Output of a DFT surrogate for materials that may not exist:

We ran ML-r²SCAN on a neutral O vacancy in Cs2Ir(BO3)2 in R-3m and found that its change in total cell magnetization due to one vacancy is 0.009 μ_B.
When a neutral Fe vacancy in IrAu5Fe2 in P-4m2 is calculated with ML-r²SCAN, the change in total cell magnetization due to one vacancy is 2.032 μ_B.
When a neutral O vacancy in CdTi(AsO4)2 in I-4 is calculated with ML-HSE06, the change in total cell magnetization due to one vacancy is 0.000 μ_B.
We ran ML-r²SCAN on the neutral point defect V_Mn in MnErSi in P4/nmm (remark: 4f moments left out) and found that its change in total cell magnetization due to one vacancy is 3.604 μ_B.
When the neutral point defect V_O in CoSc2O4 in Fd-3m is calculated with ML-r²SCAN, the change in total cell magnetization due to one vacancy is 0.003 μ_B.
We ran ML-r²SCAN on the neutral point defect v_As in Ca4VAs4 in P-1 and found that its change in total cell magnetization due to one vacancy is 1.330 μ_B.
We ran ML-r²SCAN on the neutral point defect V_O in Ba7Bi2AuO2 in C2/m and found that its change in total cell magnetization due to one vacancy is 0.006 μ_B.
We ran ML-r²SCAN on the neutral point defect V_Te in Ta3Te4 in R-3 and found that its change in total cell magnetization due to one vacancy is 0.000 μ_B.